Estimates, from a fitted model

# ML-estimated energy gap [electron volts]; ML-estimated static relative permittivity; ML-estimated thermal conductivity [W/(m K)]; ML-estimated formation enthalpy [eV/atom]; ML-estimated mean atomic volume [Å³]
LaSc3Al4O12 (lanthanum scandium aluminum oxide): 6.15, 19.8, 5.3, -3.70, 9.98
Y2Nd2Si2Cl6O25: 6.83, 7.4, 1.75, -1.47, 14.36
Al0.93Ga0.07Sb0.44As0.56: 1.61, 11.4, 11.5, -0.42, 25.3
Ca3As0.05P1.95: 1.76, 15.3, 2.93, -1.29, 26.2
Cs2Ti0.85Sn0.15Br6 (cesium titanium tin bromide) (Fm-3m, No. 225): 1.69, 7.8, 0.403, -1.72, 34.5
K2Bi8Se3 (potassium bismuth selenide): 0.38, 34.1, 2.53, -0.37, 33.3
Br6CrCs2Na: 2.25, 6.6, 0.52, -1.68, 32.8
Sr3BiO (strontium bismuth oxide): 0.92, 21.7, 2.51, -1.77, 27.7
NbPO: 1.05, 21.5, 8.5, -1.74, 13.23
TiCuO3 (titanium copper oxide): 2.52, 19.1, 4.08, -2.30, 10.98
Y2Ca6P6Cl2O23: 7.04, 9.6, 2.02, -3.22, 13.33
In2Mg2Sr2Ge2S11: 2.98, 11.4, 1.03, -1.26, 23.2
Li2TiSO6: 3.80, 12.0, 2.92, -2.38, 10.82
Pt0.9Pd0.1C4S2I2: 1.75, 6.1, 2.36, 0.20, 25.2
TlGa0.02In0.98Se2 (thallium gallium indium selenide): 1.32, 25.1, 0.53, -0.57, 28.0
Si2.55C0.45N4: 5.46, 7.3, 18.2, -1.01, 11.88
MgCo2As2H2O10: 2.71, 8.1, 3.15, -1.60, 10.48
LiMn0.4Ca0.6As: 1.12, 15.0, 3.71, -0.94, 19.88
BaNaGd5O9: 5.04, 22.4, 1.33, -3.48, 15.07
K2Cr3S10 (potassium chromium sulfide): 1.38, 9.1, 2.42, -0.83, 21.7
Cs2VCuS4 (cesium vanadium copper sulfide): 1.80, 7.7, 1.02, -1.13, 29.3
Na3SbW3O13: 3.63, 11.7, 1.82, -2.17, 13.06
K9TbTe6 (potassium terbium telluride): 2.29, 7.4, 0.89, -1.26, 40.9
CeRbOSe: 2.45, 11.9, 1.60, -2.60, 26.1
CuVO2 (copper vanadium oxide): 1.76, 12.5, 5.0, -1.87, 10.87
K2Sb4O11: 3.26, 9.7, 4.99, -1.75, 14.49
Ba0.1Ge0.9Te: 0.62, 94, 1.03, -0.33, 28.6
In0.96Ni0.04HfO4 (indium nickel hafnium oxide): 4.25, 18.9, 4.96, -2.86, 11.71
RhP1.2Ge0.8: 0.77, 25.9, 12.3, -0.55, 15.39
Mn3Sb6O11: 2.61, 10.1, 2.69, -1.64, 16.35
Tl1.96Br0.04SnAs2O6: 2.95, 18.1, 1.27, -1.35, 17.10
Ce0.2Nd0.8P5 (cerium neodymium phosphide): 0.61, 16.1, 2.59, -0.66, 20.8